Q: What does ML-r2SCAN+rVV10 with HSE06 band edges give for S vacancy in Li2Al4TeP2S3 (P21) (in the growth that favours it most) (remark: further charges may be stable)?
A: The defect formation energy at mid-gap is 1.67 eV.